Estimates, from a fitted model

For each compound: ML-estimated Debye temperature [K]; ML-estimated modulus of rigidity [GPa]; ML-estimated thermal conductivity κ [W/(cm K)]; ML-estimated formation energy [eV/atom]; ML-estimated indentation hardness [GPa]
Zr3Sb [Pm-3n]: 210 48 0.085 -0.63 5.5
SiPt₀.₅Rh₀.₅₈: 370 90 0.166 -0.73 7.0
CoTe₂Pd₂: 210 33 0.132 -0.31 3.10
HfRu₂: 310 75 0.106 -0.40 8.1
SrTbCoO₄: 430 74 0.0286 -2.79 8.1
LuPtAu: 200 46 0.386 -0.92 3.25
SrSnGe: 240 25 0.0259 -0.52 2.43
Re0.71Mo0.29: 360 130 0.200 0.03 7.8
NdGa₃: 280 41 0.252 -0.60 2.69
KLiGe2Te3: 160 10 0.0069 -0.56 1.32
Cs₈AlAu₃O₄: 120 8 0.0054 -1.10 1.34
Sr₂BiInO₅: 330 44 0.0164 -2.26 5.01
Re₆.₈Mn₀.₂Hf₃: 280 100 0.126 -0.34 12.1
Sr₅Os₄Bi₅: 180 29 0.053 -0.36 2.45
Ag₃Cu₂AsO₆: 250 22 0.0155 -0.77 3.22
Ir₃LaSn₂: 290 73 0.153 -0.59 7.3